formula & functional & Φ_Bn [eV] \\
\hline
CuAu (101)/rutile-type germanium dioxide (110) interface & ML-r²SCAN+rVV10 with HSE06 band edges & 0.52 \\
bismuth (0001)/gallium nitride (11−20) interface & ML-r²SCAN+rVV10 with HSE06 band edges & 1.34 \\
gallium (010)/magnesium aluminate (001) interface & ML-r²SCAN+rVV10 with HSE06 band edges & 3.75 \\
niobium (110)/tungsten trioxide (001) interface & ML-r²SCAN+rVV10 with HSE06 band edges & 0.00 \\
gold (111)/tantalum(V) nitride (110) interface & ML-r²SCAN+rVV10 with HSE06 band edges & 0.63 \\
cadmium (0001)/α-cristobalite-type silica (111) interface & ML-r²SCAN+rVV10 with HSE06 band edges & 4.55 \\
indium (101)/lead(II) oxide (001) interface & ML-r²SCAN+rVV10 with HSE06 band edges & 0.74 \\
cerium (111)/sodium fluoride (110) interface & ML-r²SCAN+rVV10 with HSE06 band edges & 1.59 \\
CuZn(110) on Hf-ended SrHfO3(101) (orthorhombic perovskite structure) & ML-r²SCAN+rVV10 with HSE06 band edges & 2.70 \\
Co(0001) on Y2SiO5(−111) (X2 oxyorthosilicate structure) & ML-r²SCAN+rVV10 with HSE06 band edges & 2.95 \\
scandium trialuminide (111)/BaO-terminated barium titanate (001) interface & ML-r²SCAN+rVV10 with HSE06 band edges & 0.27 \\
CuAu (101)/yttrium tantalate (−111) interface & ML-r²SCAN+rVV10 with HSE06 band edges & 2.03 \\